Compound & Space group & Case & Method & Result \\
\hline
GaMg$_4$Ce$_5$ & #123 & - & ML-r²SCAN & permittivity at 633 nm (ε2) 19 \\
SnZnAg$_2$Se$_2$S$_2$ & #42 & (100)-oriented surface, from the bulk band edges & ML-r²SCAN & electron affinity 5.4 eV \\
Ta$_2$V$_{10}$CrBMo$_{13}$ & #160 & - & ML-r²SCAN & interband ε2 (3 eV) 24 \\
PdSrO$_3$ & #148 & at 300 K & ML-r²SCAN+U & median free path (heat carriers) 30 nm \\
VCo$_2$GaO$_6$ & #146 & - & ML-r²SCAN+U shifted to the HSE06 gap & refractive index at long wavelengths 2.4 \\
Mo$_7$Te$_6$O$_{30}$ & #1 & - & ML-r²SCAN+U & volume 14 Å³ per atom \\
ZnSiAsP & #9 & - & ML-r²SCAN & largest clamped film e31f 0.15 C/m² \\
NbBiBa$_2$O$_6$ & #225 & - & ML-r²SCAN+rVV10 & density 7.1 g/cm³ \\